# Values estimated by a neural network for materials that may not exist

Crystal	Space group	Theory	Result
LiBaH3	Pm-3m	ML-HSE	birefringence magnitude 0.00
Sr2SnC3	Pmm2	ML-rev-vdW-DF2	theoretical density 4.3 g/cc